Crystal; Space group; Theory; Remark; Result
glassy S17Te83; -; ML-r²SCAN with HSE06's shift; "a learned potential made the glass; this method failed a lab check"; estimated Tauc gap 0.5 eV
Mo(111)/1L-SnO; -; ML-r²SCAN+rVV10 with HSE06 band edges; this method failed a lab check; n-type SBH 1.8 eV
Rb3La3ZrSe8; Cmc21; ML-HSE06 hybrid DFT; -; estimated electronic band gap 2.5 eV
tetragonal MgZrTi2N; P4/mmm, tetragonal; ML-r2SCAN meta-GGA; -; modulus of rigidity 82 GPa